ML estimates for known or invented materials (not first-principles results).

When Nb7Co3Ni3Mo4Rh15 in Cmme is calculated with ML-r²SCAN, the volume is 14.3 Å³/atom. When trigonal Na₃TlF₆ in #159 is calculated with ML-r2SCAN+rVV10, the volume is 13.7 Å³/atom. When monoclinic Ba₂Y₁₄InNi₂Ag₁₀ in #15 is calculated with ML-r²SCAN, the volume is 26.3 Å³/atom. We ran ML-r2SCAN+D4 on CuPo in R-3m and found that its volume is 25.6 Å³/atom.